Output of a DFT surrogate for known or invented materials:

crystal & space group & method & remark & highest zone-center phonon [cm-1] \\
\hline
calcium palladium fluoride CaPd3F9 & Cmce & ML-DFT-r2SCAN & without LO-TO splitting & 540 \\
BaGeO2S & P-1 & ML-DFT-r2SCAN & without LO-TO splitting & 814 \\
manganese lutetium fluoride MnLuF5 & C2/c & ML-r²SCAN+U & without LO-TO splitting & 546 \\
Mn2(TeSe3)F2 & Pnma & ML-DFT-r2SCAN & without LO-TO splitting & 330 \\
P2O5 & P4/n & ML-r²SCAN+U & without LO-TO splitting & 1337 \\
radium indium protactinium oxide Ra2InPaO6 & C2/c & ML-DFT-r2SCAN & without LO-TO splitting & 731 \\
potassium gadolinium sulfide KGdS2 & R-3m & ML-r²SCAN+rVV10 & without LO-TO splitting & 268 \\
TcSO6F & Ibca & ML-r²SCAN+rVV10 & without LO-TO splitting & 1257 \\
SmNbO4 & I41/amd & ML-DFT-r2SCAN & without LO-TO splitting & 878 \\
gadolinium nickel phosphide GdNi2P2 & I4/mmm & ML-DFT-r2SCAN & without LO-TO splitting & 390 \\
barium lanthanum cobalt boride Ba2La3Co3B4 & P-42m & ML-DFT-r2SCAN & without LO-TO splitting & 711 \\
EuFeSeO6 & P-31c & ML-r²SCAN+U & without LO-TO splitting & 714 \\